Q: What does ML-r2SCAN+rVV10 give for RbBi5Ta4Se18 (space group Cm)?
A: The density is 6.93 g cm⁻³.

Task: estimate the ML-r2SCAN meta-GGA result for CeNa4Np3S8 (space group No. 166).
Answer: density 5.07 g cm⁻³

Q: What does ML-r2SCAN meta-GGA give for PtAu2Se4 (space group P2/m)?
A: The density is 9.2 g cm⁻³.

Q: What does ML-rev-vdW-DF2 give for P3Si4 (space group No. 166)?
A: The density is 2.65 g cm⁻³.

Q: What does ML-DFT (PBEsol) give for Al19Co9Sc6W (space group No. 15)?
A: The density is 4.91 g cm⁻³.

Task: estimate the ML-r2SCAN meta-GGA result for Al2Ga3La3O14Sn (space group No. 150).
Answer: density 5.65 g cm⁻³

Task: estimate the ML-r2SCAN meta-GGA result for Ca3Ir8La (space group No. 156).
Answer: density 13.9 g cm⁻³

Q: What does ML-DFT (PBEsol) give for Al6Be9Ga4N3Zn2 (space group No. 129)?
A: The density is 4.23 g cm⁻³.

Task: estimate the ML-HSE06 hybrid DFT result for S2Se12Si7 (space group No. 122).
Answer: density 3.06 g cm⁻³

Q: What does ML-r2SCAN meta-GGA give for Ag5Al3La7 (space group No. 113)?
A: The density is 6.41 g cm⁻³.

Q: What does ML-r2SCAN meta-GGA give for Ge3Sc5Te (space group No. 193)?
A: The density is 5.12 g cm⁻³.

Task: estimate the ML-r2SCAN meta-GGA result for BaH16Li4Na4Sr3 (space group No. 63).
Answer: density 2.36 g cm⁻³